# Properties predicted by machine learning for possibly hypothetical materials (not first-principles results)

ML-r2SCAN+rVV10 run on monolayer PtS₂ in contact with AuAl₂(111) finished: unrelaxed work of separation = 1.14 J/m²
ML-r2SCAN+rVV10 run on monolayer BiOBr in contact with As(0001) finished: unrelaxed work of separation = 0.24 J/m²
ML-r2SCAN+rVV10 run on monolayer GeSe in contact with TiC(100) finished: unrelaxed work of separation = 0.90 J/m²
ML-r2SCAN+rVV10 run on monolayer α-In₂Se₃ (tetrahedral In down) in contact with Ru(112̄0) finished: unrelaxed work of separation = 4.91 J/m²
ML-r2SCAN+rVV10 run on monolayer GaSe in contact with Ag(100) finished: unrelaxed work of separation = 0.52 J/m²
ML-r2SCAN+rVV10 run on monolayer ZrS₃ in contact with Pb(110) finished: unrelaxed work of separation = 0.41 J/m²
ML-r2SCAN+rVV10 run on monolayer BiOCl in contact with AuIn₂(111) finished: unrelaxed work of separation = 0.27 J/m²
ML-r2SCAN+rVV10 run on monolayer MoTe₂ in contact with PtTe₂ finished: unrelaxed work of separation = 0.28 J/m²
ML-r2SCAN+rVV10 run on monolayer ZrSe2 on MoSi2(110) finished: unrelaxed work of separation = 0.90 J/m²
ML-r2SCAN+rVV10 run on monolayer Sb₂Te₃ in contact with Rh(100) finished: unrelaxed work of separation = 3.07 J/m²
ML-r2SCAN+rVV10 run on monolayer WSi2N4 on 1T-TaS2 finished: unrelaxed work of separation = 0.32 J/m²
ML-r2SCAN+rVV10 run on monolayer WSSe (S side down) in contact with HfN(100) finished: unrelaxed work of separation = 1.42 J/m²
ML-r2SCAN+rVV10 run on monolayer ZrS3 on Pb(100) finished: unrelaxed work of separation = 0.36 J/m²
ML-r2SCAN+rVV10 run on monolayer α-In₂Se₃ (octahedral In down) in contact with Zn(0001) finished: unrelaxed work of separation = 0.53 J/m²
ML-r2SCAN+rVV10 run on monolayer ZrS₂ in contact with WSi₂(110) finished: unrelaxed work of separation = 1.03 J/m²
ML-r2SCAN+rVV10 run on monolayer WSSe (Se side down) on Tl(10-10) finished: unrelaxed work of separation = 0.37 J/m²